Surrogate-model predictions

| formula | symmetry | system | functional | result |
|---|---|---|---|---|
| diamond cubic Si | Fd-3m | interstitial C next to interstitial Na | estimated HSE06 | binding energy of the complex (energy cost of separating the pair) for Fermi energy at the conduction band edge 1.12 eV |
| wurtzite GaN | P63mc | Hf on Ga's site next to Se on N's site | ML-predicted HSE06 | binding energy of the complex (energy cost of separating the pair) for neutral pair from neutral constituents -0.72 eV |
| diamond-cubic carbon | - | diffusion of the Zn_C-Vac_C complex, +2 charge state | ML-predicted r2SCAN | migration barrier 7.44 eV |
| monoclinic ordered Hf0.5Zr0.5O2 | #7 | Na_Zr-Se_O, long-range-ordered alloy | ML-estimated HSE06 | binding energy of the complex (energy cost of separating the pair) for (Na_Zr–Se_O)^{3+} formed from Na_Zr^{-} + Se_O^{4+} 3.7 eV |